Learned estimates of DFT results (not simulated directly)

Compound	Symmetry	Theory	Result
Au20Ca7Sc9Ta12Zn4	#166	ML-r²SCAN	elastic constant (C13) 73 GPa
Hf3Ni2Ti3	P-62m	ML-r²SCAN	sunlight absorbed by an opaque piece 39.7 %
cubic Ir3Ge7(100)/hexagonal YGa2(0001)	-	ML-r2SCAN+rVV10	contact potential 1.14 eV
CrSb4Se	#8	ML-r²SCAN	largest spin moment within a sphere 3.09 μB
Hf3O9SrTi	#188	ML-r²SCAN	mean sound speed 3.24 km/s
Pt3YZn2	#191	ML-r²SCAN	cohesive energy with spin-orbit coupling 4.61 eV/atom
FLiNa2O5P2	#15	ML-r²SCAN	electron polaron mass 1.69 m_e
BaIn6Ge	Amm2	ML-r²SCAN	lowest plasmon 10.9 eV